# Learned estimates of DFT results for materials that may not exist (not first-principles results)

Migration of the Ba vacancy in Ba2As6SeSO21 in #12 (ion charge: 2, path: the easiest) was studied in ML-HSE06 on a learned potential's paths, where its migration energy ΔEm equals 1.78 eV.
Within ML-r2SCAN+U on a learned potential's paths, Ba migration by the vacancy mechanism in Ba2Fe3O9 in P21 (charge: 2, path: the easiest) is found to have a migration energy ΔEm of 1.51 eV.
Within ML-r2SCAN on a learned potential's paths, interstitial Ni diffusion in Ni3Sc2O5S in #123 (ion charge: 2, path: the easiest) is found to have a migration energy ΔEm of 0.81 eV.
Within ML-HSE06 on a learned potential's paths, interstitial Se diffusion in Zn4TeSe3 in #215 (path: the easiest) is found to have a migration energy ΔEm of 0.55 eV.
Interstitial O diffusion in Zr6P3O2 in #12 (path: the easiest) was studied in ML-r2SCAN on a learned potential's paths, where its migration energy ΔEm equals 1.77 eV.
Interstitial Ti diffusion in TiGeO4 in #88 (ion charge: 4, path: the easiest) was studied in ML-r2SCAN on a learned potential's paths, where its migration energy ΔEm equals 2.18 eV.
Interstitial Li diffusion in Li2MgSe2 in #164 (ion charge: 2, path: the easiest) was studied in ML-r2SCAN on a learned potential's paths, where its migration energy ΔEm equals 0.40 eV.
Migration of the Cu vacancy in CuTiO3 in #148 (ion charge: 2, path: the easiest) was studied in ML-HSE06 on a learned potential's paths, where its migration energy ΔEm equals 1.12 eV.
Within ML-HSE06 on a learned potential's paths, interstitial Cu diffusion in Cu2V2TeO10 in #61 (ion charge: 2, path: the easiest) is found to have a migration energy ΔEm of 0.81 eV.
Interstitial Br diffusion in K2PtBr4 in #123 (ion charge: -1, path: the easiest) was studied in ML-HSE06 on a learned potential's paths, where its migration energy ΔEm equals 0.65 eV.
Within ML-r2SCAN on a learned potential's paths, Ga migration by the interstitial mechanism in BaRhGa4 in Pmma (path: the easiest) is found to have a migration energy ΔEm of 0.28 eV.
Au migration by the vacancy mechanism in Y12Mg4Ir3Os2Au3 in P1 (path: the easiest) was studied in ML-r2SCAN on a learned potential's paths, where its migration energy ΔEm equals 2.08 eV.
Interstitial Ni diffusion in PNiZn in #63 (path: the easiest) was studied in ML-r2SCAN on a learned potential's paths, where its migration energy ΔEm equals 0.63 eV.
Sr migration by the interstitial mechanism in SrMn3S4 in P2/c (charge: 1, path: the easiest) was studied in ML-HSE06 on a learned potential's paths, where its migration energy ΔEm equals 0.79 eV.
Migration of the B vacancy in Ho3ReB7 in #63 (path: the easiest) was studied in ML-r2SCAN on a learned potential's paths, where its migration energy ΔEm equals 2.94 eV.
Within ML-r2SCAN+rVV10 on a learned potential's paths, interstitial In diffusion in InSbO3 in #62 (ion charge: 3, path: the easiest) is found to have a migration energy ΔEm of 0.63 eV.